# ML estimates for known or invented materials (not simulated directly)

We ran ML-DFT (r2SCAN) on EuNi2Ga3 [Pmma] and found that its estimated energy gap is 0.0 eV. We ran ML-DFT (r2SCAN) on a (1 1 0)-oriented surface of tetragonal YCo₂B₂Zn [#139] and found that its electron work function is 3.8 eV. We ran an ML model of a dielectric-dependent hybrid+SOC on the β-(AlₓGa₁₋ₓ)₂O₃ (x = 0.375)–β-Al₁.₂₅In₀.₂₅Ga₀.₅O₃ heterointerface on a (010) β-Al₁.₅In₀.₅O₃ substrate (remark: this method failed a lab check) and found that its conduction band offset E_c(second layer) − E_c(first layer) is 0.0 eV. We ran ML-DFT (r2SCAN) on tetragonal NbAmCu₂Ba₂O₈ [#123] and found that its ε_s is 37.